Surrogate-model predictions

crystal	symmetry	system	theory	remark	result
wurtzite ZnO	-	Cl on the O sublattice paired with the Si_Zn substitutional defect at nearest-neighbour distance	ML-predicted HSE06	-	binding energy of the pair in charge state +3 -1.72 eV
monoclinic ZrO2	-	Cu on Zr's site next to interstitial Cu	ML-estimated HSE06	shallow levels aren't counted	(+2/+1) level measured from the valence band maximum 0.75 eV
diamond cubic Si	-	gold at a silicon site next to interstitial chlorine	ML-predicted HSE06	shallow levels aren't counted	ε(0/-1) − E_V 0.88 eV
rhombohedral LaAlO3	-	lithium at an aluminum site paired with a carbon interstitial	surrogate HSE06	shallow levels aren't counted	depth of the -3/-4 level below the CBM 0.64 eV
zircon (ZrSiO4)	-	Zn atom occupying a Si site beside B at a Zr site	ML-estimated HSE06	-	defect-pair binding energy for B_Zr(0) + Zn_Si(+1) → B_Zr–Zn_Si(+1) 1.54 eV
diamond-cubic Ge	-	single In atom replacing Ge as a nearest neighbour of Zn occupying one Ge site	ML-predicted HSE06	-	equilibrium binding energy at the conduction band's bottom -0.88 eV
4H-SiC	-	Ba_C substitutional defect and the F_C substitutional defect side by side	ML-predicted HSE06	shallow levels aren't counted	transition level above valence band (0/-1) 2.15 eV
2H-MoS2	-	complex of a Mg_Mo substitution and a H_i interstitial	surrogate HSE06	shallow levels aren't counted	energy of the -1/-2 transition above the valence band top 1 eV
quartz-type GeO2	-	Co at an interstitial site next to the P-on-Ge substitution	surrogate HSE06	-	binding energy of the pair in charge state +2 -0.71 eV
hexagonal La2O3	P-3m1	Mg_La-Si_La complex	surrogate HSE06	shallow levels aren't counted	transition level above valence band (+2/0) 0.83 eV
anatase TiO2	-	V_Ti defect directly beside an extra Cl atom between lattice sites	ML-HSE06	-	E_B (neutral) 2.24 eV
zinc-blende BAs	-	Ta on the B sublattice paired with an interstitial H atom at nearest-neighbour distance	ML-estimated HSE06	shallow levels aren't counted	distance of the +1/0 level below the conduction band 0.6 eV